Estimates, from a fitted model

# ML-estimated elastic constant c13 [GPa]; ML-estimated atomic volume [Å³]; ML-estimated Debye temperature θ_D [kelvins]; ML-estimated thermal conductivity [W/(m K)]
Nb0.85Te0.15Au2 = 121, 17.4, 200, 12
AlN0.99O0.01 = 108, 10.4, 960, 150
F2 = 2.73, 15.2, 160, 2.3
KGaS2 (potassium thiogallate) = 23.0, 25, 250, 2.8
Cl15CoCs5Ge2 = 7.0, 30, 150, 0.59
H2S2Zn = 14.4, 17.3, 270, 3.5
VP1.99Sb0.01 = 75, 13.6, 720, 11
InNbO10Sr2Ti2 = 92, 12.6, 460, 1.2
ScTi3 = 55, 19.0, 390, 15
CsIV = 7.6, 37, 130, 1.3
O4OsSr2 = 83, 13.8, 400, 6.5